Estimates from a network trained on simulations.

Crystal, Space group, Functional, Transport spin polarisation [%]
CrTa3S6, P6322, ML-DFT (r2SCAN), 73